ML-r2SCANh gives orthorhombic CaB2S4 [Fddd] a high-frequency relative permittivity of 4.87.

ML-r2SCAN meta-GGA predicts that monoclinic Cu2HfSe3 [C2/m] has a high-frequency relative permittivity of 9.8.

ML-HSE06 hybrid DFT gives hexagonal CsPrS2 [P6_3/mmc] a high-frequency relative permittivity of 4.52.

ML-PBEsol+U gives triclinic MgFeP2O7 [P1] a high-frequency relative permittivity of 2.97.

ML-r2SCAN meta-GGA predicts that rhombohedral K4Sn3O8 [R-3m] has a r2SCAN electronic dielectric constant of 3.26.

ML-r2SCAN meta-GGA predicts that monoclinic Ag2InGaS2Se2 [C2] has a r2SCAN electronic dielectric constant of 7.07.

ML-HSE06 hybrid DFT predicts that triclinic KTaN3 [P-1] has a high-frequency relative permittivity of 4.87.

ML-HSE06 hybrid DFT predicts that trigonal SrRhSeO6 [P312] has a high-frequency relative permittivity of 4.37.

ML-HSE06 hybrid DFT gives tetragonal Rb2PdI2Br4 [I4/mmm] a high-frequency relative permittivity of 7.33.

ML-HSE06 hybrid DFT predicts that orthorhombic PoMoSe5 [Pcca] has a high-frequency relative permittivity of 11.6.

ML-HSE06 hybrid DFT predicts that tetragonal Sr2CdF6 [I4/mmm] has a high-frequency relative permittivity of 2.22.

ML-r2SCAN and HSE06 gives Gd2CuO4 [Cmce] a high-frequency relative permittivity of 4.70.

ML-r2SCAN meta-GGA predicts that InPS4 [I-4] has a r2SCAN electronic dielectric constant of 5.18.

ML-HSE06 hybrid DFT gives monoclinic Ca2ZnSb2O8 [C2/m] a high-frequency relative permittivity of 3.33.

ML-r2SCAN meta-GGA predicts that trigonal MgTiMoO6 [P312] has a high-frequency relative permittivity of 5.42.

ML-HSE06 hybrid DFT predicts that Ba2CaSn3Hg3S6 [Pna21] has a high-frequency relative permittivity of 8.3.

ML-r2SCAN meta-GGA predicts that monoclinic Rb3AsTeSeS2 [P2_1/c] has a r2SCAN electronic dielectric constant of 3.66.

ML-r2SCAN meta-GGA predicts that tetragonal Ag2LaBiS4 [I-4] has a high-frequency relative permittivity of 9.0.

ML-r2SCAN meta-GGA gives tetragonal Sr5Ge2N6 [I4/mcm] a r2SCAN electronic dielectric constant of 5.34.

ML-r2SCAN and r2SCAN+rVV10 gives rhombohedral Tl3BiSe3 [R3m] a high-frequency relative permittivity of 12.6.

ML-r2SCAN meta-GGA gives monoclinic Ca3Ac2ZnHg3O10 [P2/c] a high-frequency relative permittivity of 4.19.

ML-HSE06 hybrid DFT predicts that monoclinic MgMnScO4 [C2/c] has a high-frequency relative permittivity of 3.90.

ML-r2SCAN+U and HSE06 predicts that orthorhombic Zn2CoO3 [Pmmn] has a high-frequency relative permittivity of 4.36.

ML-HSE06 hybrid DFT gives BiSc15Ta16O64 [C2] a high-frequency relative permittivity of 4.51.